Estimates for ideal, clean interfaces

Calculations on tetragonal WSi₂(001) with a trigonal Sb₂Te(0001) overlayer with surrogate r2SCAN+rVV10 yield a separation work of 1 J/m^2. Calculations on tetragonal AgAlS₂(101) with a cubic RuS₂(100) overlayer with surrogate r2SCAN+rVV10 yield a separation work of 0.67 J/m^2. With surrogate r2SCAN+rVV10, we obtain for WSi₂(110) covered by RuAl(110) (remark: this method has passed no lab check, and failed one on pairs that react) an ideal work of separation (W_sep) of 4.56 J/m^2. Calculations on cubic Ag(111) with an orthorhombic WP₂(021) overlayer with surrogate r2SCAN+rVV10 yield a separation work of 1.55 J/m^2. With surrogate r2SCAN+rVV10, we obtain for orthorhombic CaBr₂(100) with an orthorhombic AlO₂H(100) overlayer a separation work of 0.41 J/m^2. With surrogate r2SCAN+rVV10, we obtain for tetragonal Mo₂B(001) with a cubic SrHg(100) overlayer a separation work of 2.59 J/m^2. Calculations on hexagonal ZrB₂(0001) with a hexagonal Be(101̄0) overlayer with surrogate r2SCAN+rVV10 yield a separation work of 4.08 J/m^2. With surrogate r2SCAN+rVV10, we obtain for cubic NaF(100) with a tetragonal TaP(101) overlayer (remark: this method failed a lab check: work of separation) a separation work of 0.36 J/m^2. With surrogate r2SCAN+rVV10, we obtain for cubic NiMnSb(100) with an orthorhombic FeAl₃Si₂(001) overlayer a separation work of 3.65 J/m^2. Calculations on Zr-terminated CaZrO₃(010) covered by CoAl(110) with surrogate r2SCAN+rVV10 (remark: this method failed a lab check: a work of adhesion's change between two substrates) yield an ideal work of separation (W_sep) of 1.44 J/m^2. With surrogate r2SCAN+rVV10, we obtain for P63/mmc Tm(0001) on Pnma GaO2H(100) (remark: this method failed a lab check: work of separation) a separation work of 2.73 J/m^2. With surrogate r2SCAN+rVV10, we obtain for cubic NiO(100) with an orthorhombic TiB(001) overlayer (remark: this method failed a lab check: work of separation) a separation work of 2.79 J/m^2. Calculations on TaN(101̄0) [P6̄m2] with a cubic PtSn₂(110) overlayer with surrogate r2SCAN+rVV10 yield a separation work of 0.78 J/m^2. With surrogate r2SCAN+rVV10, we obtain for cubic TbAs(100) with a hexagonal Ru(101̄1) overlayer a separation work of 2.99 J/m^2. With surrogate r2SCAN+rVV10, we obtain for tetragonal SnO₂(100) with a cubic Mo₃Si(100) overlayer (remark: this method failed a lab check: work of separation) a separation work of 2.5 J/m^2. Calculations on P-3m1 MgBe2N2(10-11) on P4/nmm LaCuOS(001) with surrogate r2SCAN+rVV10 yield a separation work of 1.08 J/m^2. Calculations on Fm-3m ScB12(111) on P63/mmc GaS(0001) with surrogate r2SCAN+rVV10 (remark: this method failed a lab check: work of separation) yield a separation work of 0.31 J/m^2. With surrogate r2SCAN+rVV10, we obtain for hexagonal WN(101̄0) with a cubic Au(100) overlayer a separation work of 1.3 J/m^2. With surrogate r2SCAN+rVV10, we obtain for Cmcm ScGe(010) on P63/mmc Tl(0001) a separation work of 1.17 J/m^2. With surrogate r2SCAN+rVV10, we obtain for orthorhombic FeSe₂(101) with an orthorhombic SrHfO₃(010) overlayer a separation work of 0.76 J/m^2. With surrogate r2SCAN+rVV10, we obtain for I4/mcm Hf2Si(101) on P21212 Pd7Se4(010) a separation work of 3.9 J/m^2. Calculations on orthorhombic AlO₂H(100) with a cubic PbF₂(110) overlayer with surrogate r2SCAN+rVV10 yield a separation work of 0.48 J/m^2. With surrogate r2SCAN+rVV10, we obtain for Fd-3m LuRh2(111) on Pbcn Mo2C(010) a separation work of 4.44 J/m^2. With surrogate r2SCAN+rVV10, we obtain for C-terminated W₂C(110) covered by Be(0001) (remark: this method has passed no lab check, and failed one on pairs that react) an ideal work of separation (W_sep) of 2.86 J/m^2.